ML-r²SCAN predicts that CoRhGaGe (#216) has a dip reflectance of 44 %.
ML-r2SCAN+rVV10 gives HfH2Cl3 (#194) a dip reflectance of 4 %.
ML-r²SCAN gives Ag(O2)4 (R-3m) a dip reflectance of 5 %.
ML-r²SCAN gives CeZnSn (I4/mmm) a dip reflectance of 44 %.
ML-r²SCAN predicts that PtTi2Pd9 (#123) has a dip reflectance of 62 %.
ML-r²SCAN predicts that V3Zn6Ni8Sb4 (#87) has a dip reflectance of 50 %.
ML-r²SCAN predicts that Hf2TaRh (P4/mmm) has a dip reflectance of 41 %.
ML-r²SCAN gives Cu3Ni14Te2S24 (#216) a dip reflectance of 42 %.
ML-r²SCAN gives La8Sc3Ge3Sb13Rh9Au4 (#166) a dip reflectance of 43 %.
ML-r²SCAN predicts that YLiCoC (P4/nmm) has a dip reflectance of 37 %.
ML-r2SCAN+rVV10 predicts that Y3GeTe2 (#164) has a dip reflectance of 30 %.
ML-r²SCAN predicts that AlP2La2 (#139) has a dip reflectance of 30 %.
ML-r²SCAN gives Ta2NbZn (#11) a dip reflectance of 48 %.
ML-r²SCAN gives SiCoAu2 (P4/mmm) a dip reflectance of 51 %.
ML-r²SCAN gives Ta5Nb2Ge4Mo4Ru5 (#156) a dip reflectance of 54 %.
ML-r²SCAN predicts that NbV2As3Ru3 (#25) has a dip reflectance of 54 %.